# Surrogate-model predictions (not simulated directly)

NaSr3SiS3 (Pban), neutral S vacancy (V(S)), at the S-rich extreme by ML-r2SCAN → ΔEf 5.07 eV
BaSrAg5Pt5 (P-6), neutral Pt vacancy, Pt-rich by ML-r2SCAN → ΔEf 0.90 eV
Ni2Be3B (P63/mmc), neutral B vacancy (V(B)), at the B-rich extreme by ML-r2SCAN → ΔEf 0.94 eV
Th2TaTi4MnGa4 (C2/m), neutral Ga vacancy (V(Ga)), at the Ga-rich extreme by ML-r2SCAN → ΔEf 2.82 eV
Ti6NiAs2 (P-62m), neutral Ti vacancy, Ti-rich by ML-r2SCAN → ΔEf 2.37 eV
RbBaSbO4 (P212121), neutral O vacancy (V(O)), at the O-rich extreme by ML-r²SCAN+U → ΔEf 2.56 eV
Cs11TaWI8N8 (R-3m), neutral N vacancy (V(N)), at the N-rich extreme by ML-r²SCAN+rVV10 → ΔEf 1.77 eV
KLiZnGeP4 (I-4), neutral P vacancy (V(P)), at the P-rich extreme by ML-r2SCAN → ΔEf 1.70 eV
Sr4GeSi (R-3m), neutral Sr vacancy (V(Sr)), at the Sr-rich extreme by ML-r2SCAN → ΔEf 2.23 eV
Li2Mg2US6 (C2/m), neutral S vacancy (V(S)), at the S-rich extreme by ML-r2SCAN → ΔEf 1.80 eV
Hg3Ni3(SbO4)4 (P21/c), neutral O vacancy, O-rich by ML-r²SCAN+U → ΔEf 2.45 eV
Y2Te3 (Fddd), neutral Y vacancy (V(Y)), at the Y-rich extreme by ML-r²SCAN+rVV10 → ΔEf 6.70 eV
Te3In2 (Pnma), neutral Te vacancy (V(Te)), at the Te-rich extreme by ML-r2SCAN → ΔEf 1.37 eV
AuNbIn2 (P21/m), neutral Au vacancy (V(Au)), at the Au-rich extreme by ML-r2SCAN → ΔEf 1.09 eV
Sr4Ni3O10 (Cmce), neutral O vacancy (V(O)), at the O-rich extreme by ML-r²SCAN+U → ΔEf 0.46 eV
Mn2Co3IrAl2 (P4mm), neutral Mn vacancy (V(Mn)), at the Mn-rich extreme by ML-r2SCAN → ΔEf 2.01 eV
FeGa5 (I4/mcm), neutral Ga vacancy (V(Ga)), at the Ga-rich extreme by ML-r2SCAN → ΔEf 0.56 eV
NiFe2S4 (C2/m), neutral Fe vacancy (V(Fe)), at the Fe-rich extreme by ML-r2SCAN → ΔEf 1.75 eV
CdCuF4 (I4/mcm), neutral F vacancy (V(F)), at the F-rich extreme by ML-r2SCAN → ΔEf 4.12 eV
CaFe4Ge6 (I-42m), neutral Ca vacancy (V(Ca)), at the Ca-rich extreme by ML-r2SCAN → ΔEf 2.83 eV
MgAu2 (Immm), neutral Au vacancy (V(Au)), at the Au-rich extreme by ML-LDA → ΔEf 0.83 eV
Ga7BN8 (Cm), neutral Ga vacancy, Ga-rich by ML-r2SCAN → ΔEf 6.23 eV
Fe3P (I-4), neutral P vacancy, P-rich by ML-r2SCAN → ΔEf 2.34 eV
SbCu2TaS4 (Ama2), neutral S vacancy (V(S)), at the S-rich extreme by ML-r2SCAN → ΔEf 2.94 eV
CeOBr (P4/nmm), neutral Ce vacancy, Ce-rich by ML-r²SCAN+rVV10 → ΔEf 6.58 eV
La3InS2 (Immm), neutral S vacancy, S-rich by ML-r²SCAN+rVV10 → ΔEf 5.32 eV
WOS (P-3m1), neutral S vacancy, S-rich by ML-r²SCAN+rVV10 → ΔEf 3.56 eV
NbV2 (Fd-3m), neutral Nb vacancy (Vac(Nb)), at the Nb-rich extreme by ML-r2SCAN → ΔEf 4.38 eV
SrAlO(CO3) (Pccn), neutral Sr vacancy, Sr-rich by ML-r2SCAN → ΔEf 7.42 eV
C2H6ClCuN7 (P21/c), neutral Cl vacancy (V(Cl)), at the Cl-rich extreme by ML-r²SCAN+rVV10 → ΔEf 2.37 eV
TaMo2C2 (P63/mmc), neutral Ta vacancy (V(Ta)), at the Ta-rich extreme by ML-r2SCAN → ΔEf 3.35 eV
V2TaAl (Fm-3m), neutral V vacancy, V-rich by ML-r2SCAN → ΔEf 2.20 eV